Properties predicted by machine learning for real and hypothetical materials:

Be4SiBP5 [P-42m]
functional: ML-r2SCAN
hole mass: 0.41 m_e